Estimated by a model fitted to DFT

We ran ML-estimated r2SCAN+rVV10 on cubic LaSe(100) on monoclinic In<sub>2</sub>Si<sub>2</sub>O<sub>7</sub>(110) (remark: this method failed a lab check: work of separation) and found that its work of separation is 1.99 J/m².
We ran ML-estimated r2SCAN+rVV10 on trigonal Ti<sub>2</sub>O(0001) on cubic ZnS(110) (remark: this method failed a lab check: work of separation) and found that its work of separation is 2.74 J/m².
When cubic Cr<sub>3</sub>Si(111) on hexagonal Sr(0001) is calculated with ML-estimated r2SCAN+rVV10, the work of separation is 1.9 J/m².
When hexagonal SrAg<sub>5</sub>(0001) on rhombohedral GaF<sub>3</sub>(0001) is calculated with ML-estimated r2SCAN+rVV10 (remark: this method failed a lab check: work of separation), the work of separation is 2.16 J/m².
When Pnna GeAsSe(001) on P4/mmm K2PtCl4(001) is calculated with ML-estimated r2SCAN+rVV10, the work of separation is 0.15 J/m².
We ran ML-estimated r2SCAN+rVV10 on tetragonal BaHfN<sub>2</sub>(001) on tetragonal LaSF(101) and found that its work of separation is 0.73 J/m².
We ran ML-estimated r2SCAN+rVV10 on cubic VH<sub>2</sub>(110) on rhombohedral KDyS<sub>2</sub>(10-14) (remark: this method failed a lab check: work of separation) and found that its work of separation is 1.19 J/m².
When monoclinic MgV<sub>2</sub>O<sub>6</sub>(001) on orthorhombic Si<sub>2</sub>CN<sub>4</sub>(100) is calculated with ML-estimated r2SCAN+rVV10, the work of separation is 1.03 J/m².